Surrogate-model predictions (not simulated directly).

[ML-r2SCAN+rVV10 with HSE06 band edges] rhombohedral HgIn4As4Se (#160), C atom occupying an As lattice site, in the growth limit that most favours this defect (remark: further charges may be stable): formation energy with the Fermi level at midgap = 3.3 eV